At the ML-r2SCAN with HSE06 band edges level, Ge(111) with a Ta5As4 overlayer (remark: this method failed a lab check) shows an n-SBH of 0.6 eV.
At the ML-r2SCAN with HSE06 band edges level, c-BN(001) with a PdZn overlayer (remark: this method failed a lab check) shows an n-SBH of 3.3 eV.
According to ML-r2SCAN with HSE06 band edges, β-Ga2O3(100) with an In overlayer (remark: this method failed a lab check) has an n-SBH of 0.4 eV.
According to ML-r2SCAN with HSE06 band edges, GaAs(100) with an AuSn overlayer (remark: this method failed a lab check) has an n-SBH of 0.7 eV.